ML-r2SCAN meta-GGA predicts that hexagonal Sc4CuIr2Pd2 (P6/mmm, no. 191) has a mean interband ε2 from 800 to 2500 nm of 39.9.
ML-r2SCAN meta-GGA gives tetragonal Zn5Ir4Ge (P4/mmm, no. 123) a mean interband ε2 from 800 to 2500 nm of 35.0.
ML-r2SCAN meta-GGA gives tetragonal ScPrCrAg (P4mm, no. 99) a mean interband ε2 from 800 to 2500 nm of 33.2.
ML-r2SCAN meta-GGA gives monoclinic Ba2Pd2Ti3 (C2/m, no. 12) a mean interband ε2 from 800 to 2500 nm of 31.1.
ML-r2SCAN meta-GGA gives Y5HfInIrPt (R-3) a mean interband ε2 from 800 to 2500 nm of 35.1.
ML-r2SCAN meta-GGA gives monoclinic Mg3Li2Al (P21/m, no. 11) a mean interband ε2 from 800 to 2500 nm of 51.7.
ML-r2SCAN meta-GGA predicts that LaSc5In4 (P4/mmm) has a mean interband ε2 from 800 to 2500 nm of 38.2.
ML-r2SCAN meta-GGA gives tetragonal Sc2Pt4AgGe (P4/mmm, no. 123) a mean interband ε2 from 800 to 2500 nm of 33.8.
ML-r2SCAN+rVV10 gives orthorhombic Y4AlTe3 (Cmmm, no. 65) a mean interband ε2 from 800 to 2500 nm of 14.8.
ML-r2SCAN meta-GGA predicts that rhombohedral Ce2Pa7SnAs7S12 (R3, no. 146) has a mean interband ε2 from 800 to 2500 nm of 9.0.
ML-r2SCAN meta-GGA predicts that Ta2Al6In3 (I422) has a mean interband ε2 from 800 to 2500 nm of 26.1.
ML-r2SCAN meta-GGA gives trigonal ordered SrAl1.5Ga1.5Si0.5Ge0.5 (P-3m1, no. 164) a mean interband ε2 from 800 to 2500 nm of 22.6.